crystalline PtTi on top of HfO2, interfacial oxygen 7 nm⁻² was studied in ML-DFT (r2SCAN) (remark: a learned potential made the glass; this method failed a lab check), where its effective work function equals 4.40 eV.
the Nb2AlC/Ga2AsSb(110) contact was studied in ML-r2SCAN with HSE06 band edges (remark: this method failed a lab check), where its n-type SBH equals -0.07 eV.
the InTe(100)/CaCrO4(100) contact was studied in ML-r2SCAN+rVV10 with HSE06 band edges (remark: this method failed a lab check), where its n-type SBH equals 0.27 eV.
Mg_i in Mg3Te2S (space group Cc) (at the chemical potential limit most favorable to the defect) was studied in ML-r2SCAN+rVV10 with HSE06 band edges (remark: further charges may be stable), where its midgap formation energy equals 0.72 eV.
In0.9Mg0.1O1.45 on an InAlAs2 substrate was studied in ML-r2SCAN with hybrid band edges (remark: a learned potential made the glass; this method failed a lab check), where its conduction band discontinuity (In0.9Mg0.1O1.45 minus InAlAs2) equals -1.29 eV.
Within ML-r2SCAN+rVV10, amorphous ZnZrSnOx (Zn:Zr:Sn = 44:30:26) (remark: a learned potential made the glass) is found to have a Young modulus of 118 GPa.
Within ML-DFT (r2SCAN), V_Co⁰ in Ta2CoN (space group P63/mmc) (μ_Co at the Co-rich limit) is found to have a formation energy of 1.28 eV.
amorphous Zn20Si10Te70 was studied in ML-r2SCAN+rVV10 (remark: a learned potential made the glass), where its Young modulus equals 22.5 GPa.
Within ML-r2SCAN+rVV10, Zn2SnO4(011) [spinel (111)] with a ZnSiN2(010) overlayer, lattice match 2 (remark: this method failed a lab check) is found to have an ideal work of separation of 1.85 J/m2.
Within ML-r2SCAN+rVV10, AgSi2 (space group Pnma) is found to have a modulus of rigidity (G) of 38.1 GPa.
Within ML-r2SCAN+rVV10, the Bi(0001)–LiCl(001) (rock salt type) interface (remark: this method failed a lab check) is found to have an ideal work of separation of 0.20 J/m2.
Xe(111) grown on ScPdSb(100) was studied in ML-r2SCAN+rVV10 with HSE06 band edges, where its valence band discontinuity ΔE_v (positive if higher in Xe) equals -5.16 eV.
Within an ML model of an optimally tuned hybrid with spin-orbit coupling, Ag2TaNbO6 (space group P3221) is found to have an estimated E_gap of 3.43 eV.
Within ML-HSE06 + spin-orbit coupling, an In0.25Ga0.75Sb/AlSb heterostructure (substrate: InAs(001)) (remark: this method failed a lab check) is found to have a valence band discontinuity ΔE_v (positive if higher in In0.25Ga0.75Sb) of 0.54 eV.
Within ML-DFT (r2SCAN), CsRuIr2As3 (space group C2/m) is found to have a modulus of rigidity (G) of 24.4 GPa.
CaPbCdHfO6 (space group R3) was studied in ML-DFT (r2SCAN), where its estimated E_gap equals 2.28 eV.
Within ML-r2SCAN+rVV10, TaSb3Se8 (space group R-3m) is found to have a B_0 of 33.0 GPa.
a Si/Si heterostructure (substrate: Si0.03Ge0.97(110)) was studied in ML-HSE06 + spin-orbit coupling (remark: this method failed a lab check), where its conduction band discontinuity ΔE_c (positive if higher in the second layer) equals 0.00 eV.
Within ML-DFT (r2SCAN), the (0 0 1) facet of Sc2TiP3 (space group Immm) is found to have an electron work function of 3.96 eV.
The (010) surface of Ba2Ca6Mg4CrMo3N16 (space group Pmn21) (from the bulk band edges) was studied in ML-hybrid DFT (HSE06), where its VBM depth below vacuum equals 3.93 eV.
Within ML-r2SCAN+rVV10, the (1 1 0) facet of SrAs3 (space group C2/m) is found to have an electron work function of 3.83 eV.
The (211) surface of Na3PS4 (space group I-43m) was studied in ML-r2SCAN+rVV10, where its VBM depth below vacuum equals 5.02 eV.
Within ML-DFT (r2SCAN), Au3La on top of HfO2, interfacial oxygen 2 nm⁻² (remark: a learned potential made the glass; this method failed a lab check) is found to have an effective work function of 4.06 eV.
Within ML-hybrid DFT (HSE06), Sr2FeGaO6 (space group R-3) is found to have an estimated E_gap of 1.31 eV.